# ML estimates (not calculations)

When O on Sb's site in Ca4Sb2O in I4mm (in the growth that favours it most) is calculated with ML-r2SCAN+rVV10 with HSE06 band edges (remark: further charges may be stable), the defect formation energy at mid-gap is 1.70 eV.
When the (001) surface of TcAlSi in I4mm is calculated with ML-DFT (r2SCAN), the surface energy per unit area is 2.27 J/m2.
We ran ML-DFT (r2SCAN) on monoclinic Cd5C4S in Cm and found that its unscreened plasma frequency is 3.97 eV.
We ran ML-PBE0 on a lanthanum-on-zirconium substitution (La_{Zr}) in monoclinic ZrO2 (zirconia) in P21/c (remark: further charges may be stable) and found that its ε(0/−1) − E_v is 1.00 eV.
We ran ML-TASK on monoclinic Zn3Rb4K2O6 in Pm and found that its estimated VBM–CBM gap is 3.32 eV.
When a vacant nitrogen site (Va_{N}) in rhombohedral Hf6YN9 in R-3 is calculated with ML-r2SCAN with HSE06 band edges (remark: further charges may be stable), the ε(+1/0) − E_v is 2.57 eV.
We ran ML-r2SCAN+rVV10 on monoclinic InPt8Rh4 in C2/m and found that its estimated VBM–CBM gap is 0.00 eV.
We ran ML-DFT (r2SCAN) on the hexagonal Sn2Mo(11-22) surface in P6222 and found that its workfunction is 4.29 eV.
We ran ML-DFT (r2SCAN) on trigonal NiCaNa2N in P-3m1 and found that its room-temperature resistivity is 5.3 μΩ-cm.
We ran ML-DFT (r2SCAN) on monoclinic AlNbO4 (aluminum niobate) in Cm and found that its modulus of rigidity (G) is 76 GPa.
We ran ML-HSE06 on a learned potential's paths on Gd migration by the vacancy mechanism in GdVO4 in Ia-3d (charge: 2, path: the easiest) and found that its migration energy is 2.47 eV.
We ran ML-DFT (r2SCAN) on the hexagonal TiPd2Sr(0001) surface in P63/mmc and found that its workfunction is 2.28 eV.